Machine-learning estimates, not calculations

* Pnma ZrGe(001) on P63/mcm Sc5Ge3(0001): estimated r2SCAN+rVV10 work of separation 2.5 J m-2
* Co (10-10) [P63/mmc]/PbCl2 (001) [Pnma] interface: estimated r2SCAN+rVV10 (remark: this method failed a lab check: work of separation) work of separation 1.1 J m-2
* AuZn (110) [Pm-3m]/Ca4As2O (101) [I4/mmm] interface: estimated r2SCAN+rVV10 (remark: this method failed a lab check: work of separation) work of separation 1.4 J m-2
* KAuO2 (010) [Pmmm]/InGaAs2 (100) [P-4m2] [zincblende (110)] interface: estimated r2SCAN+rVV10 work of separation 0.3 J m-2
* ScRh3 (100) [Pm-3m]/GaN (10-10) [P63mc] interface: estimated r2SCAN+rVV10 (remark: this method failed a lab check: work of separation) work of separation 2.8 J m-2
* Ru5Si3 (100) [Pbam]/Mg2NF (100) [I41/amd] interface: estimated r2SCAN+rVV10 (remark: this method failed a lab check: work of separation) work of separation 2.3 J m-2
* Tl (0001) on a polar orthorhombic hafnia-structured ZrO2 (100) substrate: estimated r2SCAN+rVV10 (remark: this method failed a lab check: a work of adhesion's change between two substrates) work of separation 0.5 J m-2
* Ba2ZnSb2 (110) [Ibam]/LiCoO2 (0001) [R-3m] interface: estimated r2SCAN+rVV10 work of separation 1 J m-2
* P-3m1 SnS2(0001) on F-43m YNiSb(110): estimated r2SCAN+rVV10 work of separation 1.3 J m-2
* Bi2Te3 (0001) [R-3m]/B (10-11) [R-3m] interface: estimated r2SCAN+rVV10 work of separation 1.6 J m-2
* Sr3SnO (100) [Pm-3m]/LaAlO3 (01-12) [R-3c] interface: estimated r2SCAN+rVV10 (remark: this method failed a lab check: work of separation) work of separation 1.3 J m-2
* SrGa4 (103) [I4/mmm]/LaMg (100) [Pm-3m] interface: estimated r2SCAN+rVV10 work of separation 1.9 J m-2
* Sr (111) on a ZrSiO4 (101) substrate: estimated r2SCAN+rVV10 (remark: this method failed a lab check: a work of adhesion's change between two substrates) work of separation 1.4 J m-2
* Rb2CaH4 (001) [I4/mmm]/RuAs2 (101) [Pnnm] interface: estimated r2SCAN+rVV10 work of separation 0.6 J m-2
* CaS (100) [Fm-3m]/CaSnO3 (100) [Pnma] interface: estimated r2SCAN+rVV10 work of separation 0.9 J m-2
* Sn (101) [I41/amd]/TiS2 (0001) [P-3m1] interface: estimated r2SCAN+rVV10 (remark: this method failed a lab check: work of separation) work of separation 0.8 J m-2
* Pnma ZrGe(010) on Fd-3m YNi2(111): estimated r2SCAN+rVV10 work of separation 2.7 J m-2
* P-6m2 WC(10-10) on P6/mmm ZrB2(10-11): estimated r2SCAN+rVV10 work of separation 4.3 J m-2
* Cmcm BaPd(010) on P21/m In6S7(001): estimated r2SCAN+rVV10 (remark: this method failed a lab check: work of separation) work of separation 1.1 J m-2
* Li2Te (111) [Fm-3m]/Cu2HgGeS4 (001) [I-42m] interface: estimated r2SCAN+rVV10 work of separation 0.5 J m-2
* P42/mnm TaO2(110) on C2/m TaAs2(10-1): estimated r2SCAN+rVV10 work of separation 1.1 J m-2
* CuS2 (110) [Pa-3]/WN (10-10) [P-6m2] interface: estimated r2SCAN+rVV10 work of separation 0.6 J m-2
* Au (111) [Fm-3m]/PtAl (110) [P213] interface: estimated r2SCAN+rVV10 work of separation 2.6 J m-2
* Pm-3m Cu3Au(100) on Cmcm Sr3Sn2O7(100): estimated r2SCAN+rVV10 (remark: this method failed a lab check: work of separation) work of separation 1 J m-2